Approximate values from a learned model for materials that may not exist (not calculations):

crystal & symmetry & system & functional & remark & result \\
\hline
non-crystalline Si–B–Zn–O (18.3 at.% Si, 11 at.% B, 8.8 at.% Zn and 61.9 at.% O) & - & - & ML-r²SCAN with HSE06's shift & a learned potential made the glass; this method failed a lab check & predicted Tauc gap 5.2 eV \\
La$_3$Mn$_2$Cr$_2$BiO$_{12}$ & No. 2 & - & ML-r²SCAN+U & - & electron effective mass 1.8 electron masses \\
LaCuSnTe(001) slab & No. 129 & - & ML-RPBE & - & adsorption energy of COOH by RPBE -0.2 eV \\
CCs$_3$(211) slab & No. 221 & - & ML-DFT (r2SCAN) & - & surface energy 0.0 J/m² \\
cubic ThN(111) on a monoclinic SrNb$_2$O$_6$(011) substrate & - & - & ML-r²SCAN+rVV10 with HSE06 band edges & this method failed a lab check & electron barrier 0.3 eV \\
ZrGa2CuNiPd & I-4m2 & - & ML-DFT (r2SCAN) & - & phonon-limited resistivity at 300 K 25 μΩ cm \\
PdRu$_2$Rh$_2$PbSe$_{12}$ & No. 160 & - & ML-DFT (r2SCAN) & - & formation energy -0.4 eV per atom \\
Sr$_6$Al$_2$Fe$_8$O$_{21}$(10-17) slab & No. 160 & from the bulk band edges & ML-hybrid DFT (HSE06) & - & ionization energy 5.5 eV \\
MnFe15P64 & C2 & - & ML-HSE06 with spin-orbit coupling where it matters, over all directions & - & electron effective mass 3 electron masses \\
Fm-3m KCl(100) on P63mc CdSe(11-20) & - & - & ML-r²SCAN+rVV10 with HSE06 band edges & - & valence offset (film less substrate) -2.2 eV \\
Ca$_3$Cu$_4$O$_7$ & No. 65 & - & ML-HSE06, on the structure from r²SCAN+U & - & electronic permittivity 4.8 \\
Ca$_3$Fe$_6$BAs$_3$O$_{17}$ & No. 5 & - & ML-r²SCAN+rVV10 & - & predicted band gap 0.7 eV \\